Estimated by a model fitted to DFT

## zinc-blende CdTe, +2 state of diffusing W interstitials
ML-predicted r2SCAN results
energy barrier for diffusion (excluding formation): 1.04 eV

## C, interstitially diffusing Ti [+1], diamond-cubic
surrogate r2SCAN results
migration barrier: 2.14 eV

## cubic BN, Cl_N + V_N complex in charge state +1
estimated r2SCAN results
migration enthalpy: 7.48 eV

## Y2O3 (space group Ia-3), Ge interstitial [+2], bixbyite
ML-estimated r2SCAN results
rate-limiting migration barrier: 1.52 eV

## HfO2 (space group Pca21), Fe migration by the interstitial mechanism, polar orthorhombic, charge +3
ML-estimated r2SCAN results
migration barrier: 2.63 eV

## AlAs (space group F-43m), C migration by the vacancy mechanism, zinc-blende, on As's site, paired with a vacancy of As, charge -2
ML-predicted r2SCAN results
migration enthalpy: 2.61 eV

## SiO2, mobile interstitial H, q = -1, α-quartz
surrogate r2SCAN results
migration barrier: 0.73 eV

## ZnSe (space group F-43m), Be atom at an interstitial site in the +2 charge state, zinc-blende
ML-estimated r2SCAN results
migration barrier: 0.64 eV